Neural-network predictions for possibly hypothetical materials (not simulated directly)

Crystal, Space group, System, Theory, Defect formation energy [eV]
orthorhombic GaSrO(AsO4), "Pnma, No. 62", "neutral O vacancy (VO), O-rich limit", ML-r²SCAN, 2.3
hexagonal La3Zn, "P63/mmc, No. 194", "neutral Zn vacancy (VZn), Zn-rich limit", ML-r²SCAN, 1.3
monoclinic LaYPdSe3, "P21/m, No. 11", "neutral Se vacancy (VSe), Se-rich limit", ML-r2SCAN+rVV10, 2.8
YAgTh2Te6, C2/m, "neutral Ag vacancy, Ag-rich", ML-r2SCAN+rVV10, 0.7
Sn2(CH2)H2, Aea2, "neutral Sn vacancy, Sn-rich", ML-r²SCAN, 0.7
tetragonal YPtAs3, "I4mm, No. 107", "neutral Y vacancy (VY), Y-rich limit", ML-r²SCAN, 3.6
cubic YV3Se4, "Pm-3n, No. 223", "neutral Y vacancy (Vac_Y), Y-rich limit", ML-r²SCAN, 1.9
tetragonal CuMg30AlO32, "P4/mmm, No. 123", "neutral O vacancy (VO), O-rich limit", ML-r2SCAN+U, 6.1
cubic W3Ge, "Pm-3n, No. 223", "neutral W vacancy (VW), W-rich limit", ML-r²SCAN, 1.6
orthorhombic LuMg2Rh3O8, "Imma, No. 74", "neutral Lu vacancy (VLu), Lu-rich limit", ML-r²SCAN, 9.3
orthorhombic La2Mo2O7, "Pnnm, No. 58", "neutral O vacancy (VO), O-rich limit", ML-r²SCAN, 4.7
orthorhombic W3CoB3, "Cmcm, No. 63", "neutral B vacancy (VB), B-rich limit", ML-r²SCAN, 1.4